Estimates, from a fitted model

Table. ML-estimated lattice constant a [Å].
P63/mmc Y3Zn7Ru 8.13
P4/mmm Ni5CdAs 3.758
P213 Rb2Zn2S3O12 9.74
Im-3m Cr0.39W0.61 3.236
Fd-3m Au3GaPt2 6.99
I4/mmm PPt2 4.202
P63/mcm La5SeGe3 9.51